Machine-learning estimates, not calculations

[estimated r2SCAN+rVV10] P4/mmm TaRu(110) on Pm-3m CsPbBr3(100) (remark: this method failed a lab check: work of separation): work of separation per unit area = 1.53 J/m^2
[estimated r2SCAN+rVV10] P-3m1 HfTe2(0001) on P-6m2 LiPd(10-11): work of separation per unit area = 1.15 J/m^2
[estimated r2SCAN+rVV10] rutile-type RuO2(110) with a Tl(0001) overlayer (remark: this method has passed no lab check, and failed one on pairs that react): interface separation energy = 1.36 J/m^2
[estimated r2SCAN+rVV10] Ni3N(10-11)/MgGeP2(001) stack (remark: this method failed a lab check: work of separation): work of separation per unit area = 3.46 J/m^2
[estimated r2SCAN+rVV10] ZrTe(10-10)/TiGa3(101) stack: work of separation per unit area = 1.01 J/m^2
[estimated r2SCAN+rVV10] TiSi2(010) [Fddd]/RbNdSe2(10-14) stack (remark: this method failed a lab check: work of separation): work of separation per unit area = 0.8 J/m^2
[estimated r2SCAN+rVV10] HfH2(112)/Ag3PS4(010) stack (remark: this method failed a lab check: work of separation): work of separation per unit area = 1.35 J/m^2
[estimated r2SCAN+rVV10] Ti3Al(0001)/WB2(0001) stack: work of separation per unit area = 6.35 J/m^2
[estimated r2SCAN+rVV10] SrMg2N2(0001)/RbSmO2(0001) stack: work of separation per unit area = 0.22 J/m^2
[estimated r2SCAN+rVV10] YCo5(10-10)/Sn(100) stack: work of separation per unit area = 3.34 J/m^2
[estimated r2SCAN+rVV10] ScNi2(111)/GaSb(111)B stack (remark: this method failed a lab check: work of separation): work of separation per unit area = 2.68 J/m^2
[estimated r2SCAN+rVV10] Im-3m Ta(110) on I-4 Cu2ZnSnS4(100) (remark: this method failed a lab check: work of separation): work of separation per unit area = 2.96 J/m^2